Values estimated by a neural network for known or invented materials (not calculations).

| formula | symmetry | case | functional | remark | result |
|---|---|---|---|---|---|
| ZnZr(BO3)2 | R-3 | - | ML-HSE06, on the structure from r2SCAN+U | - | high-frequency dielectric constant ε<sub>∞</sub> 3.5 |
| CaOBN | P4/nmm | neutral V<sub>Ca</sub>, Ca-rich chemical potentials | ML-r²SCAN | - | energy of formation 6.7 eV |
| LaTeF | P1 | - | ML-r²SCAN | - | E<sub>f</sub> -3.1 eV per atom |
| TaCoBa2O6 | Pc | - | ML-r2SCAN+U, with HSE06's ε∞ | - | static k value 31 |
| Fm-3m Au(100) on P-3m1 Ag2BaS2(10-11) | - | - | ML-r2SCAN+rVV10 with HSE06 band edges | this method failed a lab check | Schottky barrier height for electrons 0.7 eV |
| Hf2Sc2ZnSiRu2 | P4/mmm, tetragonal | - | ML-r²SCAN | - | estimated energy gap 0.0 eV |
| In0.6875Al0.0625Ga0.25As0.625P0.375/Al0.875Ga0.125As on GaAs(001) | - | - | ML-HSE06+SOC | this method failed a lab check | CBO (second layer − the first layer) 0.5 eV |
| Hf<sub>4</sub>WZn<sub>3</sub> | P4/mmm | - | ML-r²SCAN | - | estimated energy gap 0.0 eV |
| GdPS<sub>4</sub> | P-1 | V<sub>Gd</sub>, optimal growth conditions for forming the defect | ML-r2SCAN+rVV10 with HSE06 band edges | further charges may be stable | formation energy for E<sub>F</sub> in the middle of the band gap 1.6 eV |
| EuSbO2Br | Cmcm | (021) surface, from the bulk band edges | ML-r²SCAN | - | ionization energy 3.4 eV |
| UOI | R-3m | - | ML-r2SCAN+rVV10 | - | m<sub>e</sub>* 2.1 m_e |
| Hf<sub>2</sub>W<sub>2</sub>C<sub>3</sub> (11-26) surface | R-3m | - | ML-RPBE | - | E<sub>ad</sub> of N using RPBE -1.6 eV |
| LiAlAgBiSe<sub>4</sub> | P1 | - | ML-HSE | - | estimated energy gap 1.8 eV |
| amorphous Si<sub>0.78</sub>Al<sub>0.16</sub>Sr<sub>0.06</sub>O<sub>1.86</sub> | - | - | ML-r2SCAN+rVV10 | a learned potential made the glass | energy of formation -3.0 eV per atom |
| interface of In<sub>0.75</sub>Al<sub>0.1875</sub>Ga<sub>0.0625</sub>As<sub>0.5</sub>P<sub>0.5</sub> with GaAsSb (Sb fraction 0.625) on AlAs(001) | - | - | ML-HSE06+SOC | this method failed a lab check | CBO (second layer − the first layer) 0.3 eV |
| SiO<sub>2</sub>(100) (P4<sub>1</sub>2<sub>1</sub>2) on top of MgCl<sub>2</sub>(0001) | - | - | ML-r2SCAN+rVV10 with HSE06 band edges | - | VBO (film − the substrate) -0.1 eV |